Estimates from a network trained on simulations for possibly hypothetical materials

With ML-r2SCAN, we obtain for tetragonal ScAg4 in I4/m, No. 87 a free-carrier plasma energy without interband screening of 4.7 eV.
Calculations on tetragonal ordered Hf0.25Ti0.75Ga in P4/mmm, No. 123 with ML-r2SCAN yield an imaginary part of the interband dielectric function at 5 eV of 13.
Calculations on tetragonal Y9CrZr2 in P4/mmm, No. 123 with ML-r2SCAN yield a Poisson's ratio of 0.26.
Calculations on tetragonal Ag8Y2P in P4/mmm, No. 123 with ML-r2SCAN yield a reflectance (λ = 633 nm) of 58 %.
Calculations on tetragonal H7C7NClO in I-42d, No. 122 with ML-r2SCAN with spin–orbit coupling yield a conduction-band spin splitting of 0 meV.
Calculations on cubic MgBa3S4 in Pm-3n, No. 223 with ML-r2SCAN yield a modulus of elasticity in tension of 55 GPa.
With ML-r2SCAN, we obtain for orthorhombic Ni2SrP4 in Fddd, No. 70 an optical dielectric constant (imaginary part, 633 nm) of 12.
With ML-r2SCAN, we obtain for trigonal Fe2Nb7Ti14Hf in P-3m1, No. 164 a LSPR quality factor −ε′/ε″ (λ = 633 nm) of 0.1.